Surrogate-model predictions

With surrogate r²SCAN+rVV10, we obtain for cubic Y2Ti2O7(100) on top of tetragonal ZrO2(001) a work of separation of 2.05 J/m². Calculations on cubic YMg(110) on top of orthorhombic Sc2S3(001) with surrogate r²SCAN+rVV10 (remark: this method failed a lab check: work of separation) yield a work of separation of 1.72 J/m². With surrogate r²SCAN+rVV10, we obtain for tetragonal Mn2Au(001) on top of hexagonal Sm(0001) a work of separation of 2.63 J/m². With surrogate r²SCAN+rVV10, we obtain for Tl(0001) deposited on Si-terminated V3Si(111) (remark: this method has passed no lab check, and failed one on pairs that react) a work of separation of 1.78 J/m².